Sr3Pt2Ge4 (strontium platinum germanide) in #12 | ML-r²SCAN | universal anisotropy index A^U 0.41